According to ML-r²SCAN, TaTi₆CoOs₂Rh₄ (P4/mmm) has a bulk modulus of 220 GPa.

According to ML-r²SCAN+rVV10, Rb₃Mg₄InF₁₂ (Im-3m) has a bulk modulus of 82 GPa.

At the ML-r²SCAN level, CaYMgTaO₆ (Pc) shows a bulk modulus of 160 GPa.

According to ML-r²SCAN, Sc₂ZrAs (Cmcm) has a bulk modulus of 92 GPa.

According to ML-r²SCAN+rVV10, W₄H₁₄Cl₄N₂Pb (P-1) has a bulk modulus of 26.0 GPa.

At the ML-r²SCAN+rVV10 level, Cu(ClO3)2·2H2O (P21/c) shows a bulk modulus of 25.5 GPa.

According to ML-r²SCAN+rVV10, ZnGa2As2 (Pmm2) has a bulk modulus of 68 GPa.

At the ML-r²SCAN+rVV10 level, TlTaF₆ (R-3) shows a bulk modulus of 22.9 GPa.

According to ML-r²SCAN, Zr₂₀Al₃Ga₂Ir₅ (I422) has a bulk modulus of 131 GPa.

According to ML-r²SCAN, Na₂RuSbTe₆ (Imma) has a bulk modulus of 37.3 GPa.

According to ML-r²SCAN, CaMg₆ZnO₈ (P4/mmm) has a bulk modulus of 160 GPa.

At the ML-r²SCAN level, AlSiS₃ (Cmc2₁) shows a bulk modulus of 29.3 GPa.

According to ML-r²SCAN, TlBS₃ (P2₁/c) has a bulk modulus of 21.6 GPa.

According to ML-r²SCAN, BaY₂Ir₂H₁₂Te (C2/m) has a bulk modulus of 54 GPa.

At the ML-r²SCAN level, BiIn₂AlS₆ (C2/c) shows a bulk modulus of 30.5 GPa.

At the ML-r²SCAN+rVV10 level, Rb2TcBr6 (Fm-3m) shows a bulk modulus of 16.8 GPa.

According to ML-r²SCAN, Sr₃SnOSe₄ (P4₁2₁2) has a bulk modulus of 39.0 GPa.

According to ML-r²SCAN, La₂MgAl₁₈Si₂O₃₅ (P-1) has a bulk modulus of 189 GPa.

According to ML-r²SCAN, Ni₂ZnPt₂ (P4/mbm) has a bulk modulus of 208 GPa.

At the ML-r²SCAN+rVV10 level, Li₃Mg₄S₃O₁₃ (C2/c) shows a bulk modulus of 76 GPa.

At the ML-r²SCAN level, YAu₂ (I4₁/amd) shows a bulk modulus of 106 GPa.

According to ML-r²SCAN, AgAl₂O₄ (P2/m) has a bulk modulus of 131 GPa.

At the ML-r²SCAN+U level, Fe2CrTi2O8 (Pc) shows a bulk modulus of 194 GPa.

According to ML-PBEsol, Y₃GaSi₃ (Cmcm) has a bulk modulus of 92 GPa.

According to ML-r²SCAN, K₂MgSi₂O₆ (Fdd2) has a bulk modulus of 51.5 GPa.

According to ML-r²SCAN+rVV10, LaRu2P2 (I4/mmm) has a bulk modulus of 126 GPa.

According to ML-LDA, La2Bi (Cmc21) has a bulk modulus of 51.9 GPa.

At the ML-r²SCAN level, Ca₂GaSi₃ (Fmmm) shows a bulk modulus of 64 GPa.

At the ML-r²SCAN level, Nd₈Pa₁₄PbO₄₃ (C2/c) shows a bulk modulus of 169 GPa.

At the ML-r²SCAN level, K₂Ba₂Fe₃Ru₅As₄S₄ (P1) shows a bulk modulus of 59 GPa.

At the ML-r²SCAN+rVV10 level, ReF₅ (C2/c) shows a bulk modulus of 22.4 GPa.

At the ML-r²SCAN level, Ca₈MgZn₃Cd₄As₈F₈ (C2) shows a bulk modulus of 59 GPa.